A fitted model's guesses for materials that may not exist (not first-principles results).

According to ML-r²SCAN+rVV10, C2H6N4O4PFr (space group Fdd2) (remark: without LO-TO splitting) has a maximum zone-center phonon frequency (no LO-TO splitting) of 3579 cm-1.
According to ML-r2SCAN, YNdOTe (space group P4/nmm) (remark: without LO-TO splitting) has a maximum zone-center phonon frequency (no LO-TO splitting) of 402 cm-1.
At the ML-r2SCAN level, Gd2Mo4O15 (space group P-1) (remark: without LO-TO splitting) shows a maximum zone-center phonon frequency (no LO-TO splitting) of 983 cm-1.
At the ML-r²SCAN+U level, Bi2MnSiO6 (space group R3) (remark: without LO-TO splitting) shows a maximum zone-center phonon frequency (no LO-TO splitting) of 730 cm-1.
According to ML-r2SCAN, AlLaO3 (space group P-62c) (remark: without LO-TO splitting) has a maximum zone-center phonon frequency (no LO-TO splitting) of 797 cm-1.
At the ML-r2SCAN level, TmScFe8B2 (space group P21/c) (remark: without LO-TO splitting) shows a maximum zone-center phonon frequency (no LO-TO splitting) of 631 cm-1.
At the ML-r2SCAN level, Sr2FeCrAsS3 (space group P4/nmm) (remark: without LO-TO splitting) shows a maximum zone-center phonon frequency (no LO-TO splitting) of 370 cm-1.
According to ML-r2SCAN, KBaHfTaO6 (space group P4/nmm) (remark: without LO-TO splitting) has a maximum zone-center phonon frequency (no LO-TO splitting) of 860 cm-1.
According to ML-r²SCAN+rVV10, IrSbSe4 (space group P-1) (remark: without LO-TO splitting) has a maximum zone-center phonon frequency (no LO-TO splitting) of 243 cm-1.
According to ML-HSE06, Al2MoO6 (space group C2/c) (remark: without LO-TO splitting) has a maximum zone-center phonon frequency (no LO-TO splitting) of 1020 cm-1.
According to ML-r2SCAN, Zn3CuTa2O9 (space group P3c1) (remark: without LO-TO splitting) has a maximum zone-center phonon frequency (no LO-TO splitting) of 828 cm-1.
At the ML-r²SCAN+rVV10 level, SnNPO3 (space group Cc) (remark: without LO-TO splitting) shows a maximum zone-center phonon frequency (no LO-TO splitting) of 1261 cm-1.
At the ML-r2SCAN level, ZnGa2Te4 (space group P-42m) (remark: without LO-TO splitting) shows a maximum zone-center phonon frequency (no LO-TO splitting) of 219 cm-1.
At the ML-r2SCAN level, La2Pa7B15C8 (space group P63mc) (remark: without LO-TO splitting) shows a maximum zone-center phonon frequency (no LO-TO splitting) of 1238 cm-1.
At the ML-r2SCAN level, MgCaSi2As4 (space group I-4) (remark: without LO-TO splitting) shows a maximum zone-center phonon frequency (no LO-TO splitting) of 403 cm-1.
At the ML-r2SCAN level, Rb2Mo2O7 (space group P-1) (remark: without LO-TO splitting) shows a maximum zone-center phonon frequency (no LO-TO splitting) of 956 cm-1.